Neural-network predictions for known or invented materials (not simulated directly)

| formula | space group | theory | result |
|---|---|---|---|
| Ca2Co6P5 | I4/m | ML-DFT (r2SCAN) | colour CIELAB (L*) 76 |
| rhombohedral SrCaCu4Sn2Te2S6 | R-3m, no. 166 | ML-DFT (r2SCAN) | highest longitudinal phonon frequency at gamma 349 cm-1 |
| orthorhombic Fe2Rh5Al | Pbam, no. 55 | ML-DFT (r2SCAN) | highest plasma frequency 3.5 eV |
| monoclinic RbBePH2O5 | Cc, no. 9 | ML-DFT (r2SCAN) | gap slope with pressure 150 meV/GPa |